{"formula": "KRbBeO₂", "sg": "P1, no. 1", "case": "K–Be antisite pair, charge: 0", "xc": "ML-r2SCAN meta-GGA", "swap energy ΔE_swap for two nearby atoms [eV]": 2.12}
{"formula": "La₄PrZr₆Zn₆", "sg": "C222, no. 21", "case": "Zn–Pr antisite pair, charge: 0", "xc": "ML-r2SCAN meta-GGA", "swap energy ΔE_swap for two nearby atoms [eV]": 1.19}
{"formula": "Zr₂Fe₄C₅", "sg": "R3̄m, no. 166", "case": "Fe–Zr antisite pair, charge: 0", "xc": "ML-r2SCAN meta-GGA", "swap energy ΔE_swap for two nearby atoms [eV]": 3.16}
{"formula": "Ba₃Y₂Cu₂PtO₁₀", "sg": "C2/m, no. 12", "case": "Cu–Pt antisite pair, charge: 0", "xc": "ML-r2SCAN meta-GGA", "swap energy ΔE_swap for two nearby atoms [eV]": 1.27}